Estimated by a model fitted to DFT

ML-predicted HSE06 run on monoclinic HfO2, Ta_Hf substitutional defect as a nearest neighbour of the Sc_Hf substitutional defect (remark: shallow levels aren't counted) finished: CBM-referenced depth of ε(-1/-2) = 0.3 eV
ML-HSE06 run on monoclinic ZrO2, La on Zr's site next to interstitial O finished: binding energy (positive if they attract) (Fermi level at the host's own trapped hole's level) = 0.66 eV
surrogate HSE06 run on 4H-SiC (P63mc), Ge_Si-Cr_i pair finished: binding energy of the 0 complex = -0.01 eV
ML-HSE06 run on diamond cubic Si (Fd-3m), single Ag atom replacing Si immediately neighbouring B at a site normally held by Si finished: charge-neutral pair binding energy = 0.8 eV